Surrogate-model predictions for real and hypothetical materials

ML-r2SCAN+rVV10 run on MnSn3Br2O6F2 in P21 finished: negative ratio of transverse to axial strain = 0.256